Estimates, from a fitted model

Table. ML-estimated lattice constant a [ångströms].
BaCe2PdS5 (I4/mcm) is 8.1
Ce2GeI2 (R-3m) is 4.32
SmPt3Sb (P4mm) is 5.51
Li3Ca0.4Sr0.6MnC3 (R-3) is 6.6
V2Mn3TeSr3O14 (P321) is 8.4
S2O13 (R-3m) is 6.4
AlMo4Se4S4 (F-43m) is 9.3
CsMgN (P4/nmm) is 4.01
DySi2Pt2 (I4/mmm) is 4.15
LuAu4 (I4/m) is 7.1
P3Bi4Pt3 (I-43d) is 8.0
Na2Zn3SiAs4 (P-3m1) is 4.37
CoAgSn (P-62m) is 4.94
LiBrO3 (R-3c) is 5.96
Ca6Te2Pd (P-62m) is 8.2
Eu2As7Pt12 (P-6) is 9.6
NaAl(NH2)4 (P4/n) is 7.9
Ce2Al4Si2Mo (I4/mmm) is 4.84
Tb4Ga12Ir (Im-3m) is 8.9
BaMgBO3F (P-6) is 5.60
Gd2Ge3Ni (P6/mmm) is 4.46
Ru0.92Br0.08Se2 (Pa-3) is 6.6
Er1.84Y0.16Co12As7 (P-6) is 9.7
Sb0.02As0.98 (R-3m) is 3.87
Ca2Al (P63/mmc) is 8.2
Mg0.6O0.4 (Fm-3m) is 5.09
SmCuNi (P-62m) is 6.09
Y3Ni10Ir3Cu2 (P6/mmm) is 4.88
Sr0.985Ba0.0063Mg0.0007VO2.91 (Pm-3m) is 3.80
Ti3In2NiS (Fd-3m) is 11.6
HoMn6Si6 (P6/mmm) is 5.44
Li3C2IO (I41/a) is 7.5